## Cs3VTe3Se (space group Pnma, #62), I(Se) defect
ML-r²SCAN+rVV10 with HSE06 band edges results
remark: further charges may be stable
(+/0) donor level above the valence band: 0.83 eV

## dibismuth triselenide (space group Pnma, #62), Cl(Se) defect
ML-DD-RSH-CAM results
remark: further charges may be stable
(+/0) donor level above the valence band: 1.48 eV

## Sb3C8F4 (space group Ccc2, #37), S(Sb) defect
ML-r²SCAN with HSE06 band edges results
remark: further charges may be stable
(+/0) donor level above the valence band: 0.69 eV

## TaRuSb (space group F-43m), Te on Sb's site
ML-DD-RSH-CAM results
remark: further charges may be stable
(+/0) donor level above the valence band: 1.21 eV

## K2CAsPO7 (space group P21/m, #11), P(As) defect
ML-r²SCAN with HSE06 band edges results
remark: further charges may be stable
(+/0) donor level above the valence band: 1.74 eV

## Hf2Pd2AlSb (space group I-42d, #122), Te(Sb) defect
ML-r²SCAN with HSE06 band edges results
remark: further charges may be stable
(+/0) donor level above the valence band: 0.66 eV

## ordered AgGaSe0.5S1.5 (space group C2, #5), vanadium dopant on a Ga site
ML-DD-RSH-CAM results
remark: further charges may be stable
(+/0) donor level above the valence band: 0.26 eV

## cuprite (red copper oxide), Cr(Cu) defect
ML-HSE06 results
remark: further charges may be stable
(+/0) donor level above the valence band: 0.92 eV

## Cu2ZnSiTeS3 (space group Cm, #8), Sr(Cu) defect
ML-HSE06 results
remark: further charges may be stable
(+/0) donor level above the valence band: 1.76 eV

## Ca3MgO4 (space group Cmmm, #65), Fe(Mg) defect
ML-HSE06 results
remark: further charges may be stable
(+/0) donor level above the valence band: 2.53 eV

## GeO5Pb3 (space group P2_1, #4), terbium dopant on a lead site
ML-r²SCAN with HSE06 band edges results
remark: further charges may be stable; 4f levels left out
(+/0) donor level above the valence band: 3.17 eV

## ordered CuGaTe1.5S0.5 (space group C2, #5), Zn(Cu) defect
ML-HSE06 results
remark: further charges may be stable
(+/0) donor level above the valence band: 1.42 eV